compound	symmetry	method	remark	result
amorphous Al-La-O-N (cation ratio Al:La = 94:6, N/(N+O) = 0.54)	-	ML-r2SCAN meta-GGA	a learned potential made the glass	εs 10.8
Cs4HgCdSn2	Pmma	ML-r2SCAN meta-GGA	-	ε∞ 8.4
CdRhCl4 bilayer	-	ML-r2SCAN+rVV10	this method failed a lab check	work of adhesion 0.225 J/m2
SrCuIn	Imma	ML-r2SCAN meta-GGA	-	free-carrier plasma frequency 4.43 eV
TaGe2/β-Ga2O3 (001) contact	-	ML-r2SCAN meta-GGA	-	specific interface energy γi 1.39 J/m2
SrRh3P3	C2/m	ML-r2SCAN meta-GGA	-	modulus of rigidity (G) 52 GPa
In0.625Al0.375As/Al0.875Ga0.125As0.25Sb0.75 heterojunction, strained to InP (001)	-	ML-HSE06 with spin–orbit coupling	this method failed a lab check	conduction-band offset (Al0.875Ga0.125As0.25Sb0.75 minus In0.625Al0.375As) 0.59 eV
CeU3In2Br6Cl12	R-3m	ML-r2SCAN+U+rVV10	-	formation energy -1.84 eV/atom